ML-PBEsol+U, on the structure from r²SCAN+rVV10 gives Cs2ZrSrTe4 (space group Fddd) an optical dielectric constant of 4.80. ML-r²SCANh gives Nb2O5 (space group P21/c) an optical dielectric constant of 4.99. ML-r²SCAN gives triclinic ZrS8O26 (space group P-1) an optical dielectric constant of 2.52. ML-r²SCAN predicts that AgGaSi3O8 (space group P-1) has an optical dielectric constant of 2.63.